Task: estimate the ML-GGA-PBEsol result for the (01-12) surface of VCo2Ir (R-3m).
Answer: surface energy γ 3.11 J/m^2

Task: estimate the ML-r²SCAN result for a (310)-oriented surface of Ti₅Nb₃SnO (C222₁).
Answer: surface energy γ 2.03 J/m^2